Surrogate-model predictions for materials that may not exist (not simulated directly).

Task: estimate the ML-r2SCAN+rVV10 with HSE06 band edges result for a Zr(0001) contact to Ge(100), fit 3 (remark: this method failed a lab check).
Answer: electron barrier 0.57 eV

Task: estimate the ML-r2SCAN+rVV10 with HSE06 band edges result for a LaPd3(100) contact to ZrSe2(0001) (remark: this method failed a lab check).
Answer: electron barrier 0.20 eV

Q: What does ML-r2SCAN+rVV10 with HSE06 band edges give for a PtSe2(0001) contact to MgO(100), fit 2 (remark: this method failed a lab check)?
A: The electron barrier is 4.94 eV.

Task: estimate the ML-r2SCAN+rVV10 with HSE06 band edges result for a ThN(100) contact to SiC(110) [F-43m] (remark: this method failed a lab check).
Answer: electron barrier 0.75 eV

Task: estimate the ML-r2SCAN+rVV10 with HSE06 band edges result for an Ag(110) contact to orthorhombic YInO3(100) (remark: this method failed a lab check).
Answer: electron barrier 1.31 eV

Task: estimate the ML-r2SCAN+rVV10 with HSE06 band edges result for a Ti3Al(0001) contact to Cu2CdGeTe4(110) (remark: this method failed a lab check).
Answer: electron barrier 0.20 eV

Q: What does ML-r2SCAN+rVV10 with HSE06 band edges give for an Ag2F(01-11) contact to BaMgF4(010) (remark: this method failed a lab check)?
A: The electron barrier is 3.85 eV.

Task: estimate the ML-r2SCAN+rVV10 with HSE06 band edges result for a Na(110) contact to cubic ZrO2(111) (remark: this method failed a lab check).
Answer: electron barrier 0.31 eV